formula & functional & valence offset (film less substrate) [eV] \\
\hline
P4$_2$/mnm ZnF$_2$(100) deposited on Pbca HfO$_2$(010) & ML-r2SCAN+rVV10 with HSE06 band edges & -0.96 \\
P$\bar{3}$m1 Cs$_2$PtC$_2$(10$\bar{1}$0) deposited on Cc Ga$_2$Se$_3$(010) & ML-r2SCAN+rVV10 with HSE06 band edges & 1.68 \\